Estimates, from a fitted model

# ML-estimated energy of formation [eV/atom]; ML-estimated room-temperature thermal conductivity [W m⁻¹ K⁻¹]
IrMnO4 is -1.33 16.3
GdCoS0.4O2.568 is -2.52 2.59
Au3Pt is 0.02 158
Au5PtSn2Sr is -0.42 16.7
Br8Cl6In2Na2Pd3 is -1.01 0.79
ErKCs2Br6 is -2.19 0.54
GaNaI4 is -0.88 0.60
orthorhombic N2Rh2 [Immm, #71] is 0.09 49.5
KC3 is 0.11 12.8
IF is -0.87 1.21
In1.56Pt1.44 is -0.56 45.0
Nb2Mg3 is 0.03 15.1
SrNaF3 is -3.70 2.86
Al13Eu is -0.15 28.4
Rb2KLuCl6 is -2.45 1.07
C3As is 0.42 37.3